Estimated by a model fitted to DFT

| formula | functional | remark | work of separation [J/m2] |
|---|---|---|---|
| GaAs (100) grown on BiOCl (001) | ML-r2SCAN+rVV10 | - | 0.45 |
| Mg (0001) grown on Si (111) | ML-r2SCAN+rVV10 | this method failed a lab check: work of separation | 2.06 |
| Pnnm PtGe2(110) on P63/mcm Y5Si3(0001) | ML-r2SCAN+rVV10 | - | 2.76 |
| Fm-3m Rb2O(111) on R-3m RbHoO2(10-11) | ML-r2SCAN+rVV10 | - | 0.46 |
| ZrS2 (0001) grown on GaF3 (0001) | ML-r2SCAN+rVV10 | - | 0.12 |
| YZn (110) grown on LaPb3 (110) | ML-r2SCAN+rVV10 | - | 2.17 |
| CuInSe2 (110) grown on SrSnO3 (001) | ML-r2SCAN+rVV10 | - | 1.15 |
| LiPb (11-20) grown on Ba2SnO4 (001) | ML-r2SCAN+rVV10 | this method failed a lab check: work of separation | 0.75 |
| CuPd(110) on K-ended KMgF3(001) (cubic perovskite structure) | ML-r2SCAN+rVV10 | this method failed a lab check: a work of adhesion's change between two substrates | 0.38 |
| TiSi2 (010) (Fddd) grown on Dy (0001) | ML-r2SCAN+rVV10 | - | 2.92 |
| P63/mmc Re(0001) on P63/mmc YSF(0001) | ML-r2SCAN+rVV10 | this method failed a lab check: work of separation | 0.68 |
| Os (0001)/baddeleyite-structured HfO2 (−111) | ML-r2SCAN+rVV10 | this method failed a lab check: a work of adhesion's change between two substrates | 1.51 |
| AgMg (110)/BaWO4 (101) | ML-r2SCAN+rVV10 | this method failed a lab check: a work of adhesion's change between two substrates | 0.47 |
| LaSn3 (100) grown on CoGe (100) | ML-r2SCAN+rVV10 | - | 2.04 |
| Bi (0001) grown on SrIn2P2 (10-10) | ML-r2SCAN+rVV10 | this method failed a lab check: work of separation | 0.4 |
| body-centered cubic W (111) grown on V2C (010) | ML-r2SCAN+rVV10 | - | 5.43 |
| Pt2Si (100) grown on CsICl2 (01-12) | ML-r2SCAN+rVV10 | this method failed a lab check: work of separation | 0.51 |
| P-3m1 Ta2C(10-10) on Imm2 SrSi6N8(100) | ML-r2SCAN+rVV10 | this method failed a lab check: work of separation | 4.01 |
| NbRh3 (111) grown on RbF (100) | ML-r2SCAN+rVV10 | this method failed a lab check: work of separation | 0.56 |
| MoB2 (10-14) grown on Pt (100) | ML-r2SCAN+rVV10 | - | 4.58 |
| As (0001) grown on Ca2PI (0001) | ML-r2SCAN+rVV10 | this method failed a lab check: work of separation | 0.18 |
| RuAl (100) grown on LaB6 (111) | ML-r2SCAN+rVV10 | - | 3.95 |
| AlB2 (0001) grown on CaPtO3 (110) | ML-r2SCAN+rVV10 | this method failed a lab check: work of separation | 5.34 |
| TaB2 (10-11) grown on TiAl (001) | ML-r2SCAN+rVV10 | - | 4.77 |